Neural-network predictions for possibly hypothetical materials

Within ML-r2SCAN+rVV10, BaErAgSe3 [Cmcm] is found to have a bulk modulus of 52 GPa.